Machine-learning estimates, not calculations

Formula  Method  Remark  Interfacial work of separation [J/m^2]
C2/m MnPS3(001) on R-3m B6P(0001)  ML-r2SCAN+rVV10  -  1.36
tetragonal WB(001) on a cubic TiC(100) substrate  ML-r2SCAN+rVV10  -  4.32
fcc Cu(111) on a pyrite-type PdAs2(110) substrate  ML-r2SCAN+rVV10  -  1.94
P4/mmm CoPt(100) on P63/mmc Tb(0001)  ML-r2SCAN+rVV10  -  5.1
body-centered tetragonal In(101) on a cubic RbF(100) substrate  ML-r2SCAN+rVV10  this method failed a lab check: work of separation  0.32
P4mm BaTiO3(100) on R-3m NaInSe2(10-14)  ML-r2SCAN+rVV10  -  1.11
β-PbF2(110) on a tetragonal PrOCl(001) substrate  ML-r2SCAN+rVV10  -  0.44
Ni(001) on a rutile-structured IrO2(101) substrate  ML-r2SCAN+rVV10  this method has passed no lab check, and failed one on pairs that react  3.47
hexagonal LaGa2(10-12) on a hexagonal AuSn(10-10) substrate  ML-r2SCAN+rVV10  -  2.02
tetragonal CuAu(110) on a tetragonal PtS(100) substrate  ML-r2SCAN+rVV10  this method failed a lab check: work of separation  2.1
monoclinic TaAs2(20-1) on a cubic PtAl(110) substrate  ML-r2SCAN+rVV10  -  2.31
tetragonal Ir3Si(001) on a cubic ZnS(110) substrate  ML-r2SCAN+rVV10  this method failed a lab check: work of separation  1.8